Calculated results with some random noise added

Within approximate r2SCAN, vanadium migration by the interstitial mechanism in HfO2 [Pca21] (polar orthorhombic, charge +5) is found to have a migration barrier (along [0 0 1]) of 2.21 eV.